Estimates, from a fitted model

Columns: ML-estimated formation enthalpy [eV/atom]; ML-estimated thermal conductivity [W/(m K)]; ML-estimated incompressibility [gigapascals]
Ba2InC (barium indium carbide): -0.23 1.43 29.6
TlGeF7: -2.3 1.85 35.5
intermetallic ZnTi: -0.23 30.5 107
Na3AuSe2 (sodium gold selenide) (I4132, no. 214): -0.9 1.12 25.0
Rb2NaBiI6: -1.1 0.289 12.7
Ho2Au3Br6Cl9: -1.1 0.57 12.8
Ho2PbS4 (holmium lead sulfide): -1.8 1.19 67
InSi3Br12Cl3: -1.0 0.56 9.8
HfIn3: -0.23 49.7 80
intermetallic La4Ru: -0.21 1.02 36.6
N5Rh2: 0.36 38.0 228
Ba3Na2Tb6CrO16: -3.3 1.49 111
intermetallic ZrAl3Sn2Pt4: -0.9 16.7 156
MnTe6S13 (R-3, no. 148): -0.09 1.42 20.9
Hg2BiSI5: -0.38 0.288 17.3
Zn7Re2O12: -1.7 2.95 156
intermetallic AlV: -0.26 43.7 134
Ca11Si4S0.8N0.2O18: -3.3 2.59 99
P3N2F7: -2.2 1.89 12.0
SmFeSe3 (samarium iron selenide): -1.3 1.16 67
Co2Si3: -0.39 25.9 180
AlHO (Pmmn, no. 59): -2.0 12.5 70
Ba3Li9In3P3N13: -0.8 2.63 90
K2MnBr6 (potassium manganese bromide): -1.4 0.66 15.6